# Learned estimates of DFT results

We ran ML-r²SCAN+rVV10 on P-31m CaSb2O6(11-20) on P-3m1 PtTe2(0001) (remark: this method failed a lab check) and found that its work of separation is 0.50 J/m². When β-Al<sub>0.75</sub>In<sub>0.5</sub>Ga<sub>0.75</sub>O<sub>3</sub>/β-Al<sub>1.5</sub>Ga<sub>0.5</sub>O<sub>3</sub>, (−201) orientation, at the in-plane lattice constant of β-Ga<sub>2</sub>O<sub>3</sub> is calculated with an ML model of a dielectric-dependent hybrid + spin-orbit coupling (remark: this method failed a lab check), the hole barrier from the first layer into the second is 0.68 eV. When a film of Fe(110) on V<sub>2</sub>O<sub>5</sub>(001) is calculated with ML-r²SCAN+rVV10 with HSE06 band edges, the electron barrier is 0.44 eV. We ran an ML model of a dielectric-dependent hybrid + spin-orbit coupling on β-AlGaO<sub>3</sub>/β-Al<sub>0.75</sub>In<sub>0.5</sub>Ga<sub>0.75</sub>O<sub>3</sub>, (010) orientation, at the in-plane lattice constant of β-Al<sub>0.25</sub>Ga<sub>1.75</sub>O<sub>3</sub> (remark: this method failed a lab check) and found that its hole barrier from the first layer into the second is -0.07 eV. When Ca3AsN (Pm-3m) is calculated with ML-DFT-r2SCAN (remark: without LO-TO splitting), the top optical phonon is 359 cm-1. When crystalline Ti<sub>3</sub>Tl/Al<sub>2</sub>O<sub>3</sub> is calculated with ML-DFT-r2SCAN (remark: a learned potential made the glass; this method failed a lab check), the effective work function is 3.78 eV. We ran ML-r²SCAN+rVV10 on tin germanium gallium oxide glass (Ge/(Sn+Ge+Ga) = 0.31, Ga/(Sn+Ge+Ga) = 0.13) (remark: a learned potential made the glass) and found that its density is 5.75 g/cm³. When In<sub>0.125</sub>Ga<sub>0.875</sub>As<sub>0.375</sub>Sb<sub>0.625</sub>/In<sub>0.875</sub>Al<sub>0.0625</sub>Ga<sub>0.0625</sub>As, (001) orientation, at the in-plane lattice constant of In<sub>0.375</sub>Al<sub>0.625</sub>As is calculated with ML-HSE06 + spin-orbit coupling (remark: this method failed a lab check), the hole barrier from the first layer into the second is 0.52 eV. We ran ML-DFT-r2SCAN on SiAlYON glass (16.1 at.% Si, 15.3 at.% Al, 8.9 at.% Y, 41.8 at.% O and 17.9 at.% N) (remark: a learned potential made the glass) and found that its static dielectric constant is 10.2. We ran ML-r²SCAN+rVV10 with HSE06 band edges on Pd incorporated on the Hg sublattice (Pd<sub>Hg</sub>) in HgMgSe<sub>2</sub> (I-42d) (in the growth that favours it most) (remark: further charges may be stable) and found that its formation energy with Fermi level in mid gap is 1.34 eV. We ran ML-r²SCAN+D3 on S-Sb-Si glass (24 at.% Sb and 13 at.% Si, balance S) (remark: a learned potential made the glass) and found that its formation energy is -0.37 eV/atom. When Cu2ZnGeO4 (P2/m) is calculated with ML-DFT-r2SCAN, the mean electron mass is 0.48 m_e.